At the ML-r2SCAN+rVV10 level, monoclinic I3 P2 Sb1 Sr6 in C2/m shows a mean atomic volume of 35.8 Å^3/atom.
At the ML-r²SCAN level, orthorhombic lanthanum zirconium oxide LaZrO₄ in Cmmm shows a SOC-corrected cohesive energy of 6.86 eV per atom.
At the ML-r²SCAN level, LaZnCa2 in Pnma shows an opaque-surface solar absorptance α_sol of 36.8 %.
At the ML-r²SCAN level, trigonal Au8 Hf2 Ni4 Rh1 Zn3 in P31m shows a maximum local magnetic moment of 0.375 μB.
At the ML-r2SCAN shifted to the HSE06 gap level, monoclinic Ga1 O8 Sb1 Zr2 in P2 shows a double refraction for 589 nm light of 0.070.
According to ML-r2SCAN+rVV10, Cd3BeTh6Cl18 in R-3c has an electron eff. mass (ab plane) of 16.1 m₀.
According to ML-r²SCAN, tetragonal Ag6 Au3 Ba3 In8 Rh3 in I4mm has an elastic modulus c33 of 91 GPa.
At the ML-r²SCAN level, triclinic La2 Mg1 O12 Sr2 Ti3 in P1 shows an elastic modulus c12 of 99 GPa.
At the ML-r²SCAN level, tetragonal Ag2 Cu1 Sb1 Se4 in I-42m shows a magnetization M of 0.000 μB per atom.
At the ML-r²SCAN level, trigonal C2 O4 V9 in P-3c1 shows an intensity reflection coefficient at 633 nm of 57.8 %.
At the ML-r2SCAN+rVV10 level, zinc gallate (001) (spinel type) covered by aluminum(111) (remark: this method failed a lab check) shows an equilibrium contact angle of 62 degrees.
According to ML-r2SCAN+rVV10, the indium monoselenide (0001) (P-6m2)/B2 ErMg(111) interface has a shortest film–substrate distance of 2.55 Å.
At the ML-r2SCAN+rVV10 and HSE06 level, monoclinic Ca5 Cl4 H8 La1 O5 in C2/c shows a total infrared intensity of 13127 km/mol.
According to ML-r2SCAN+U+rVV10, triclinic C₂H₇K₂ClO₁₃V₂ in P-1 has an energy spacing of the two uppermost valence bands of 0.009 eV.
According to ML-r2SCAN+U and HSE06, rhombohedral magnesium molybdenum fluoride MgMoF₆ in R-3 has an electronic zero-frequency reflectivity R(0) of 0.0376.
According to ML-r2SCAN+rVV10 with HSE06 band edges, an antimony antisite on the tellurium site (SbTe) in triclinic Al4 Hg1 In3 Sb5 Te7 in P1 (under the most favorable growth conditions for the defect) (remark: further charges may be stable) has a defect formation energy ΔHD,q (q = -1, EF = EV) of 0.86 eV.